Calculated results with some random noise added

At the approximate HSE06 level, a nearest-neighbor pair of a missing O atom and Ca on the Y site in cubic Y2O3 (Ia-3) (remark: at or just beyond a band edge in HSE06) shows a transition level below conduction band (-1/-2) of 0.49 eV.

According to approximate HSE06, the Zn-on-Si substitution in the first coordination shell of Sn occupying one Si site in diamond cubic Si (Fd-3m) has an energy of the -1/-2 transition below the conduction band bottom of 0.27 eV.

At the approximate HSE06 level, a vacant oxygen site in monoclinic HfO2 shows a +1/0 thermodynamic level below the CBM of 1.65 eV.